# Values estimated by a neural network for real and hypothetical materials (not simulated directly)

[ML-HSE06 with spin–orbit coupling] CdS/In0.375Al0.625As on Zn0.8125Mg0.1875Se(001) (remark: this method failed a lab check): valence band offset of CdS with respect to In₀.₃₇₅Al₀.₆₂₅As = -1.2 eV